Machine-learning estimates, not calculations

estimated HSE06 predicts that a complex of Al at a Hf site and an I atom occupying an O site in ferroelectric orthorhombic HfO2 has a neutral binding energy of 5.89 eV.
ML-estimated HSE06 gives the Ge_Si-Na_Si pair in 3C-SiC a fixed-charge binding energy (q = 0) of -0.03 eV.